ML-DFT (r2SCAN) predicts that YScAu2Si2 in P3m1 has a cohesive energy including spin-orbit coupling of 4.94 eV/atom.

ML-DFT (r2SCAN) predicts that Nb12Sn3C4S3N2 in P-42m has a cohesive energy including spin-orbit coupling of 6.42 eV/atom.